{"compound": "Fe2S5Sn", "space_group": "Cmcm", "method": "ML-r2SCAN+U", "m_e* along c [m₀]": 2.44}
{"compound": "O36TeW11", "space_group": "Pmmm", "method": "ML-DFT-r2SCAN", "m_e* along c [m₀]": 0.58}
{"compound": "SrCuScSe3", "space_group": "Pnma", "method": "ML-DFT-r2SCAN", "m_e* along c [m₀]": 2.05}
{"compound": "Ac3ScP2N6", "space_group": "P-3m1", "method": "ML-DFT-r2SCAN", "m_e* along c [m₀]": 0.85}
{"compound": "K2InCl5·H2O", "space_group": "Pnma", "method": "ML-DFT-r2SCAN", "m_e* along c [m₀]": 0.67}
{"compound": "C10H12P2O5S", "space_group": "P21", "method": "ML-r2SCAN+rVV10", "m_e* along c [m₀]": 5.1}
{"compound": "AsCsN2", "space_group": "C2", "method": "ML-DFT-r2SCAN", "m_e* along c [m₀]": 0.52}
{"compound": "AsI3S24", "space_group": "R3m", "method": "ML-r2SCAN+rVV10", "m_e* along c [m₀]": 2.20}
{"compound": "Cu2LaO2S2Sc", "space_group": "P4mm", "method": "ML-DFT-r2SCAN", "m_e* along c [m₀]": 2.83}
{"compound": "NpRbSnTe3", "space_group": "Cmcm", "method": "ML-r2SCAN+rVV10", "m_e* along c [m₀]": 0.89}
{"compound": "F6MgSn", "space_group": "R-3", "method": "ML-DFT-r2SCAN", "m_e* along c [m₀]": 0.62}
{"compound": "Br7Ca4Cl7Na4Rb2", "space_group": "R-3", "method": "ML-r2SCAN+rVV10", "m_e* along c [m₀]": 0.44}